Estimates for ideal, clean interfaces

Compound  Functional  Remark  Result
Ta2Ni(110)/HoRh(110) junction  ML-predicted r2SCAN+rVV10  -  work per unit area to separate the interface into two free surfaces 3.91 J/m²
platinum(001) on top of molybdenum disilicide (001) (molybdenum disilicide type)  ML-predicted r2SCAN+rVV10  this method has passed no lab check, and failed one on pairs that react  reversible work per unit area to separate the interface into two free surfaces 5.25 J/m²